Machine-learning estimates for materials that may not exist (not first-principles results)

| Compound | Space group | System | Functional | Result |
|---|---|---|---|---|
| Al1 O7 Si2 Zr1 | C2 | - | ML-r2SCAN+U shifted to the HSE06 gap | estimated E_onset − E_g 0.108 eV |
| Cl4 Cr1 Rb1 | Imma | at a temperature of 300 K | ML-r2SCAN+U | constant-volume volumetric heat capacity ρc_v 1.43 MJ/(m³ K) |
| LaGa3N4 | P2/c | - | ML-DFT-r2SCAN | polaron binding energy E_pol (electron) 50 meV |
| Ir3 La4 Ni2 Rh3 | P4/mnc | - | ML-DFT-r2SCAN | magnetic moment per atom 0.001 Bohr magnetons per atom |
| SbSnTe2 | R-3m | - | ML-DFT-r2SCAN | mass per unit volume 6.49 g/cm3 |
| ordered ScMg0.5Zn0.5 | Fm-3m | - | ML-DFT-r2SCAN | mass per unit volume 3.63 g/cm3 |
| Ag1 La1 Nb2 O7 | I-4m2 | - | ML-r2SCAN shifted to the HSE06 gap | real part of the refractive index at 589 nm with the electric field perpendicular to c 2.15 |
| Cr4 Ni1 Se8 V1 | R3m | - | ML-DFT-r2SCAN | ZPE 32.9 meV/atom |